Estimates, from a fitted model

For each compound: ML-estimated a-axis lattice constant [nm]; ML-estimated volume per atom [Å³]; ML-estimated Young's modulus [GPa]
TmCo₄Pt (F-43m): 0.6055 14.0 180
hexagonal GaS$_{0.9}$Se$_{0.1}$ (No. 194): 0.3687 22 54
CrSbPt5 (P4/mmm): 0.4001 15.8 190
Co0.65Ni0.35Sb3 (Im-3): 0.931 23 130
tetragonal IrSnS (No. 129): 0.5561 18.5 200
Ca5NiSn (P4/mmm): 0.764 31 42
cubic LiMn(CN)$_{4}$ (No. 227): 0.899 15.4 31
cubic Pb$_{0.8}$Ba$_{0.2}$S (No. 225): 0.670 27 66
hexagonal B$_{1.1}$Ir$_{0.51}$Ga$_{0.49}$ (No. 194): 0.3340 10.4 240
cubic CoMnVSb (No. 216): 0.6192 14.2 140
cubic SrSi$_{1.99}$Ga$_{0.01}$ (No. 212): 0.709 23 80
hexagonal BaBr$_{3}$H$_{3}$Mg$_{2.7}$O$_{3}$Zn$_{0.3}$ (No. 176): 0.637 16.8 48
hexagonal Be$_{3}$Al$_{2}$Ti$_{6}$O$_{18}$ (No. 192): 0.730 11.1 220
BaTl2Te2 (P42/mnm): 0.720 37 34
Re0.4Rh0.6 (P63/mmc): 0.2973 13.9 460
SrCrSnAs3O12 (R-3): 0.805 13.7 90